Surrogate-model predictions

| formula | space group | system | theory | remark | result |
|---|---|---|---|---|---|
| C | Fd-3m | nearest-neighbor pair of an antimony atom occupying a carbon site and an As_C substitution | ML-estimated HSE06 | - | equilibrium binding energy at mid-gap -3.7 eV |
| hexagonal La2O3 | P-3m1 | interstitial Fe beside Ga in place of one O atom | ML-predicted HSE06 | - | binding energy for Ga_O(+5) + Fe_i(+2) → Ga_O–Fe_i(+7) -0.87 eV |
| CuAu-type InGaAs2 | - | P on Ga's site next to Ti on In's site, an ordered alloy | ML-predicted HSE06 | - | binding energy associated with P_Ga(+2) + Ti_In(+1) → P_Ga–Ti_In(+3) -0.51 eV |
| B4 ZnO | - | interstitial Co and the Li_Zn substitutional defect on neighbouring sites | estimated HSE06 | - | binding energy (positive if they attract) (Li_Zn(-1) + Co_i(+3) → Li_Zn–Co_i(+2)) 2.36 eV |
| C54 TiSi2 | - | vacancy-assisted Mo on Si sites (with V_Si) | ML-estimated r2SCAN | - | migration enthalpy 1.75 eV |
| α-Al2O3 | - | 1NN complex of substitutional B on the Al site with the In_Al substitutional defect | ML-predicted HSE06 | shallow levels aren't counted | transition level above valence band (0/-2) 7.04 eV |
| tetragonal SrTiO3 | - | S on O's site next to Sc on Ti's site | surrogate HSE06 | shallow levels aren't counted | +1/-1 ionization level above the VBM 1.59 eV |
| zinc-blende ZnTe | - | P_Te-Si_Zn pair | ML-predicted HSE06 | shallow levels aren't counted | +1/-1 thermodynamic level below the CBM 0.66 eV |
| sinoite (Si2N2O) | - | nearest-neighbour pair of the Hf-on-Si substitution and P on the Si sublattice | ML-estimated HSE06 | - | binding energy (attraction positive) for Hf_Si(0) + P_Si(+1) → Hf_Si–P_Si(+1) 0.39 eV |
| YOF | - | interstitially diffusing Hf, q = +4, rhombohedral | ML-HSE06 | - | migration energy 2.38 eV |
| α-quartz SiO2 | - | 1NN complex of one I atom in place of a host O atom with the N-on-O substitution | ML-HSE06 | shallow levels aren't counted | ε(+1/0) referenced to the valence band edge 2.86 eV |
| WSe2 | - | interstitial Ru atom carrying total charge +1, bulk 2H | surrogate r2SCAN | - | diffusion barrier 1.01 eV |
| monoclinic HfO2 | - | 1NN complex of Se occupying one O site with In on the Hf sublattice | surrogate HSE06 | - | binding energy (positive if they attract) (In_Hf(-1) + Se_O(+2) → In_Hf–Se_O(+1)) 1.02 eV |
| Hf0.5Zr0.5O2 in hafnia's polar orthorhombic form, with Hf and Zr in alternate (001) planes | - | H interstitial and a single Ga atom replacing Hf side by side | ML-predicted HSE06 | - | pair binding energy for a Fermi level at the conduction band's bottom -0.39 eV |
| ZnSe | F-43m | S migration by the vacancy mechanism, zinc-blende, on Se's site, paired with a vacancy of Se, charge +2 | surrogate HSE06 | - | diffusion barrier 1.53 eV |
| β-Si3N4 | - | one P atom in place of a host Si atom next to a single Ag atom replacing Si | surrogate HSE06 | shallow levels aren't counted | location of ε(-2/-4) above the valence band edge 5.31 eV |